Estimates for ideal, clean interfaces

ML-estimated r2SCAN+rVV10 gives Fm-3m Pd(110) on I-42m Cu2CdSnTe4(101) (remark: this method failed a lab check: work of separation) a work of separation W_sep of 2.7 J/m^2.

ML-estimated r2SCAN+rVV10 gives the CsCl-type NdHg(111)/hexagonal AlN(0001)A interface (remark: this method failed a lab check: work of separation) a work of separation W_sep of 2.95 J/m^2.

ML-estimated r2SCAN+rVV10 gives Fm-3m Co(111) on Fm-3m PaN(111) a work of separation W_sep of 5.14 J/m^2.

ML-estimated r2SCAN+rVV10 gives Fm-3m Co(111) on Fm-3m YSb(100) a work of separation W_sep of 2.35 J/m^2.

ML-estimated r2SCAN+rVV10 predicts that Pm-3m BaNbO3(100) on P4/nmm CaHI(001) (remark: this method failed a lab check: work of separation) has a work of separation W_sep of 0.76 J/m^2.

ML-estimated r2SCAN+rVV10 gives Fm-3m Th(111) on Pnma NiSi(111) a work of separation W_sep of 3.67 J/m^2.

ML-estimated r2SCAN+rVV10 gives the α-Th(110)/monoclinic As2Te3(001) interface (remark: this method failed a lab check: work of separation) a work of separation W_sep of 3.37 J/m^2.

ML-estimated r2SCAN+rVV10 predicts that Fm-3m Pt(100) on Fm-3m PbS(111) (remark: this method failed a lab check: work of separation) has a work of separation W_sep of 1.06 J/m^2.

ML-estimated r2SCAN+rVV10 gives the interface between Ag(001) and Si-terminated La2SiO5(010) (X1 oxyorthosilicate type) (remark: this method failed a lab check: a work of adhesion's change between two substrates) a work of separation W_sep of 0.65 J/m^2.

ML-estimated r2SCAN+rVV10 predicts that Fm-3m ZrC(100) on C2/m NbSb2(10-1) has a work of separation W_sep of 1.28 J/m^2.

ML-estimated r2SCAN+rVV10 gives the monoclinic Ni3Sn4(100)/tetragonal Hf3Ge2(111) interface a work of separation W_sep of 3.28 J/m^2.

ML-estimated r2SCAN+rVV10 predicts that the interface between Sr(001) and TiO2-terminated SrTiO3(001) (cubic perovskite type) (remark: this method failed a lab check: a work of adhesion's change between two substrates) has a work of separation W_sep of 1.94 J/m^2.

ML-estimated r2SCAN+rVV10 gives the α-B6O(0001)/monoclinic TiS3(10-1) interface a work of separation W_sep of 2.34 J/m^2.

ML-estimated r2SCAN+rVV10 gives P63/mmc Zn(0001) on P4/mmm PdHg(101) a work of separation W_sep of 1.73 J/m^2.

ML-estimated r2SCAN+rVV10 predicts that the orthorhombic KCuO2(110)/tetragonal MgSiAs2(100) interface has a work of separation W_sep of 1.23 J/m^2.

ML-estimated r2SCAN+rVV10 predicts that the β-NaN3(11-20)/anti-Ruddlesden-Popper Ca4P2O(110) interface has a work of separation W_sep of 0.52 J/m^2.